Compound; Method; Remark; Hole barrier from the first layer into the second [eV]
Al0.3125Ga0.6875As/Al0.25Ga0.75As0.125P0.875 on GaAs(110); ML-HSE06 + SOC; this method failed a lab check; 0.25